Neural-network predictions:

formula, symmetry, theory, electron band mass [m₀]
Y6Te2P3H3O10, P2/m, ML-r2SCAN, 1.02
CdPb2Br6, P-3, ML-r²SCAN+rVV10, 0.69
Na3SiO3(OH)·H2O, P21/c, ML-r2SCAN, 0.49
Ge4S3Se, P2/c, ML-r²SCAN+rVV10, 0.30